Surrogate-model predictions

Crystal	Theory	Remark	Interfacial work of separation [J/m^2]
Fm-3m Pd(110)/Pnma NiGe(101) interface	surrogate r²SCAN+rVV10	-	3.91
Pm-3m ScPt3(100)/Fm-3m Rh(111) interface	surrogate r²SCAN+rVV10	-	4.45
Pm-3m LaSn3(100) on Fm-3m TiN(100)	surrogate r²SCAN+rVV10	-	1.15
Pnma Ru2Si(100)/Cmc2_1 Bi2GeO5(100) interface	surrogate r²SCAN+rVV10	this method failed a lab check: work of separation	2.67
I-42m Cu2CdSiTe4(103)/Fm-3m LiBr(100) interface	surrogate r²SCAN+rVV10	-	0.2
P6/mmm SrPd5(0001)/Fm-3m Ca(111) interface	surrogate r²SCAN+rVV10	-	3.47
P6/mmm MgB2(10-11)/Pm-3n Nb3Sn(110) interface	surrogate r²SCAN+rVV10	-	3.98
Cmcm ScGe(111) on I4/mcm Pt3Ge(112)	surrogate r²SCAN+rVV10	-	3.21
I222 Ag2BaSnS4(001) on P43212 Y2Ge2O7(001)	surrogate r²SCAN+rVV10	-	0.65
I4_1/amd Mo2N(001)/Pm-3m LaPd3(100) interface	surrogate r²SCAN+rVV10	-	3.46
P6_3/mmc SrCuAs(10-10)/F-43m InAs(110) interface	surrogate r²SCAN+rVV10	-	0.73
Fm-3m Al(111)/Pnma IrGe(011) interface	surrogate r²SCAN+rVV10	-	2.55
Fm-3m RbCl(100)/P4_2/mnm MnF2(100) interface	surrogate r²SCAN+rVV10	-	0.32
Im-3m Mo(111) on P-31c Ti3O(0001)	surrogate r²SCAN+rVV10	-	4.67
Pm-3m PbTiO3(110)/R-3m KYS2(10-14) interface	surrogate r²SCAN+rVV10	-	1.06
Mg(0001) on top of Y2Si2O7(111) (thortveitite type)	surrogate r²SCAN+rVV10	this method failed a lab check: a work of adhesion's change between two substrates	0.68
Fd-3m SrPd2(111)/Fm-3m Pd(111) interface	surrogate r²SCAN+rVV10	-	2.66
Pnma PdSi(101)/Pnma Sr2Si(001) interface	surrogate r²SCAN+rVV10	this method failed a lab check: work of separation	1.71
Pm-3m CoAl(100) on P-3m1 Co2AlSi2(01-11)	surrogate r²SCAN+rVV10	-	5.91
C2/m NbTe2(20-1)/Fm-3m NiSi2(111) interface	surrogate r²SCAN+rVV10	-	0.81
F-43m GaSb(110) on R-3 ZnTiO3(10-14)	surrogate r²SCAN+rVV10	-	0.47
Ag(001) on Li3PO4(110) (lithiophosphate structure)	surrogate r²SCAN+rVV10	this method failed a lab check: a work of adhesion's change between two substrates	0.45
Cmc2_1 Sr2Nb2O7(010)/P6_3/mmc TlInS2(10-12) interface	surrogate r²SCAN+rVV10	-	0.48
P6_3/mmc NiSb(10-10)/Pm-3m SrTl(111) interface	surrogate r²SCAN+rVV10	-	1.74